{"formula": "cubic Y3CTe", "sg": "Pm-3m, cubic", "xc": "ML-r²SCAN+rVV10", "interband part of Im ε(ω) at a photon energy of 1 eV": 17.7}
{"formula": "Y4Mg3Zn2InIr3", "sg": "C2/m", "xc": "ML-r2SCAN meta-GGA", "interband part of Im ε(ω) at a photon energy of 1 eV": 36.7}
{"formula": "rhombohedral CaScZn8P6", "sg": "R-3, rhombohedral", "xc": "ML-r2SCAN meta-GGA", "interband part of Im ε(ω) at a photon energy of 1 eV": 3.29}
{"formula": "monoclinic Rh6AuSn", "sg": "C2/m, monoclinic", "xc": "ML-r2SCAN meta-GGA", "interband part of Im ε(ω) at a photon energy of 1 eV": 77}
{"formula": "tetragonal NbRh12Si3", "sg": "P4/mmm, tetragonal", "xc": "ML-r2SCAN meta-GGA", "interband part of Im ε(ω) at a photon energy of 1 eV": 50.5}
{"formula": "tetragonal Nb4AlMo3", "sg": "P4/mmm, tetragonal", "xc": "ML-r2SCAN meta-GGA", "interband part of Im ε(ω) at a photon energy of 1 eV": 55.4}
{"formula": "cubic HfNb4Sn", "sg": "F-43m, cubic", "xc": "ML-r2SCAN meta-GGA", "interband part of Im ε(ω) at a photon energy of 1 eV": 45.4}
{"formula": "tetragonal Y2In13As9Rh16", "sg": "P4/mmm, tetragonal", "xc": "ML-r2SCAN meta-GGA", "interband part of Im ε(ω) at a photon energy of 1 eV": 29.0}